* a-GeSbTe (atomic ratio Ge:Sb:Te = 13:7:80): ML-r2SCAN+rVV10 (remark: a learned potential made the glass) formation energy 0.08 eV/atom
* film of CuSe2(010) [Pnnm] on V2O5(001) [P2_1/m]: ML-r2SCAN+rVV10 (remark: this method failed a lab check) work of separation 0.35 J/m²
* C12H17NS (P2_1, no. 4): ML-r2SCAN+rVV10 mean electron effective mass 4.7 electron masses
* Sr6ZrO8 (Fm-3m), at 300 K: ML-DFT-r2SCAN isotopically pure lattice thermal conductivity 4.7 W/(m K)